Machine-learning estimates, not calculations

{"compound": "HfO2", "space_group": "Pca21", "system": "La on Hf's site next to interstitial N", "method": "ML-DFT-HSE06", "pairing energy (isolated defects minus complex) for Fermi level in the middle of the gap [eV]": 0.16}
{"compound": "diamond-cubic Ge", "space_group": "Fd-3m", "system": "Sb on Ge's site next to interstitial Cl", "method": "surrogate DFT-HSE06", "pairing energy (isolated defects minus complex) for Fermi level at the valence band maximum [eV]": -0.3}
{"compound": "diamond cubic Si", "space_group": "Fd-3m, cubic", "system": "cobalt interstitial adjacent to substitutional platinum", "method": "ML-DFT-HSE06", "pairing energy (isolated defects minus complex) for Fermi level at the valence band maximum [eV]": 0.19}
{"compound": "zinc-blende GaP", "space_group": "F-43m, cubic", "system": "manganese hopping between interstitial positions, singly positive", "method": "ML-estimated DFT-HSE06", "migration barrier [eV]": 0.58}
{"compound": "4H-SiC", "space_group": "P6_3mc, hexagonal", "system": "chlorine incorporated on the silicon sublattice adjacent to a carbon-on-silicon antisite defect", "method": "estimated DFT-HSE06", "pairing energy (isolated defects minus complex) for (C(Si)–Cl(Si))^•• formed from C(Si)^× + Cl(Si)^•• [eV]": 0.77}
{"compound": "C-type Y2O3", "system": "copper interstitial adjacent to carbon incorporated on the yttrium sublattice", "method": "estimated DFT-HSE06", "pairing energy (isolated defects minus complex) for Fermi level at the conduction band minimum [eV]": 2.32}
{"compound": "ordered Hf0.5Zr0.5O2", "space_group": "Pc, monoclinic", "system": "lanthanum incorporated on the hafnium sublattice adjacent to arsenic incorporated on the hafnium sublattice, ordered arrangement of the alloy atoms", "method": "ML-estimated DFT-HSE06", "remark": "shallow levels aren't counted", "(4-/2-) level relative to the valence band maximum [eV]": 4.89}
{"compound": "h-BN", "system": "rhenium incorporated on the boron sublattice adjacent to calcium incorporated on the boron sublattice", "method": "surrogate DFT-HSE06", "remark": "shallow levels aren't counted", "(0/+) level relative to the valence band maximum [eV]": 2.91}
{"compound": "ZnTe", "space_group": "F-43m", "system": "In migration by the interstitial mechanism, zinc-blende, charge +1", "method": "surrogate DFT-r2SCAN", "migration barrier [eV]": 1.06}
{"compound": "monoclinic ZrO2", "space_group": "P2_1/c, monoclinic", "system": "magnesium incorporated on the zirconium sublattice adjacent to arsenic incorporated on the oxygen sublattice", "method": "ML-estimated DFT-HSE06", "pairing energy (isolated defects minus complex) for (As(O)–Mg(Zr))^• formed from As(O)^••• + Mg(Zr)′′ [eV]": 2.74}
{"compound": "bixbyite In2O3", "space_group": "Ia-3, cubic", "system": "manganese–vacancy pair moving on the indium sublattice, singly positive", "method": "surrogate DFT-HSE06", "migration barrier [eV]": 2.7}
{"compound": "AlN", "space_group": "P63mc", "system": "Re migration by the vacancy mechanism, wurtzite, on Al's site, paired with a vacancy of Al, charge +1", "method": "ML-DFT-HSE06", "migration barrier [eV]": 3.29}
{"compound": "alpha-Al2O3", "space_group": "R-3c", "system": "Ge on Al's site next to W on Al's site", "method": "ML-predicted DFT-HSE06", "remark": "shallow levels aren't counted", "(0/+) level relative to the valence band maximum [eV]": 5.07}
{"compound": "wurtzite ZnO", "space_group": "P63mc", "system": "Al on Zn's site next to C on O's site", "method": "ML-estimated DFT-HSE06", "pairing energy (isolated defects minus complex) for neutral pair from neutral constituents [eV]": 1.22}
{"compound": "beta-Ga2O3", "space_group": "C2/m", "system": "K on Ga's site next to Ni on Ga's site", "method": "surrogate DFT-HSE06", "remark": "shallow levels aren't counted", "(-/0) level relative to the valence band maximum [eV]": 1.51}
{"compound": "ZnGaInO4", "space_group": "P2/m, monoclinic", "system": "nitrogen interstitial adjacent to tungsten incorporated on the indium sublattice, ordered arrangement of the alloy atoms", "method": "ML-predicted DFT-HSE06", "remark": "shallow levels aren't counted", "(+/2+) level's depth below the conduction band minimum [eV]": 0.66}
{"compound": "bixbyite Sc2O3", "space_group": "Ia-3, cubic", "system": "zirconium hopping between interstitial positions, net charge +4", "method": "estimated DFT-HSE06", "migration barrier [eV]": 2.38}
{"compound": "2H-WSe2", "system": "phosphorus incorporated on the tungsten sublattice adjacent to calcium incorporated on the tungsten sublattice", "method": "ML-predicted DFT-HSE06", "pairing energy (isolated defects minus complex) for (Ca(W)–P(W))′′ formed from Ca(W)′ + P(W)′ [eV]": 0.64}
{"compound": "LiTaO3", "space_group": "R3c", "system": "Fe migration by the interstitial mechanism, rhombohedral, charge +1", "method": "ML-DFT-r2SCAN", "migration barrier [eV]": 1.25}
{"compound": "2H-WS2", "space_group": "P6_3/mmc, hexagonal", "system": "tantalum incorporated on the tungsten sublattice adjacent to hafnium incorporated on the tungsten sublattice", "method": "surrogate DFT-HSE06", "pairing energy (isolated defects minus complex) for (Hf(W)–Ta(W))′′ formed from Hf(W)′ + Ta(W)′ [eV]": -0.52}
{"compound": "wurtzite GaN", "system": "oxygen interstitial adjacent to a nitrogen self-interstitial", "method": "surrogate DFT-HSE06", "remark": "shallow levels aren't counted", "(0/+) level relative to the valence band maximum [eV]": 2.13}
{"compound": "periclase (MgO)", "system": "magnesium vacancy defect adjacent to iodine incorporated on the oxygen sublattice", "method": "ML-DFT-HSE06", "remark": "shallow levels aren't counted", "(2+/3+) level relative to the valence band maximum [eV]": 0.54}
{"compound": "garnet Al5Y3O12", "space_group": "Ia-3d, cubic", "system": "beryllium hopping between interstitial positions, doubly positive", "method": "ML-estimated DFT-r2SCAN", "migration barrier [eV]": 0.9}
{"compound": "C", "space_group": "Fd-3m", "system": "Be migration by the interstitial mechanism, diamond-cubic, charge 0", "method": "ML-estimated DFT-HSE06", "migration barrier [eV]": 1.44}
{"compound": "cassiterite (SnO2)", "system": "nitrogen interstitial adjacent to strontium incorporated on the tin sublattice", "method": "ML-DFT-HSE06", "remark": "shallow levels aren't counted", "(0/+) level relative to the valence band maximum [eV]": 1.34}
{"compound": "tetragonal SrTiO3", "space_group": "I4/mcm", "system": "Hf on Ti's site next to W on Sr's site", "method": "surrogate DFT-HSE06", "remark": "shallow levels aren't counted", "(2+/3+) level relative to the valence band maximum [eV]": 2.19}
{"compound": "alpha-quartz SiO2", "system": "scandium incorporated on the silicon sublattice adjacent to carbon incorporated on the oxygen sublattice", "method": "estimated DFT-HSE06", "pairing energy (isolated defects minus complex) for (C(O)–Sc(Si))′′ formed from C(O)′ + Sc(Si)′ [eV]": -0.86}
{"compound": "ZrSiO4", "space_group": "I41/amd", "system": "C migration by the vacancy mechanism, zircon-type, on O's site, paired with a vacancy of O, charge 0", "method": "surrogate DFT-r2SCAN", "migration barrier [eV]": 2.27}
{"compound": "zinc-blende ZnSe", "space_group": "F-43m, cubic", "system": "platinum hopping between interstitial positions, singly positive", "method": "ML-estimated DFT-HSE06", "migration barrier [eV]": 0.4}
{"compound": "alpha-quartz GeO2", "system": "oxygen vacancy defect adjacent to sodium incorporated on the germanium sublattice", "method": "estimated DFT-HSE06", "remark": "shallow levels aren't counted", "(-/0) level's depth below the conduction band minimum [eV]": 2.73}